Predictions of a model fitted to DFT for possibly hypothetical materials (not calculations).

formula & symmetry & functional & ΔE to next CB [eV] \\
\hline
ZnBaK$_2$Cs$_2$P$_8$O$_{24}$ & P-1 & ML-r²SCAN & 0.95 \\
Zn2GaNbO6 & P2221 & ML-r²SCAN & 0.06 \\
Cd2GaSbTe5 & Cmc21 & ML-r2SCAN+rVV10 & 0.30 \\
C$_{10}$H$_{10}$Br$_2$O$_3$ & P-1 & ML-r2SCAN+rVV10 & 0.06 \\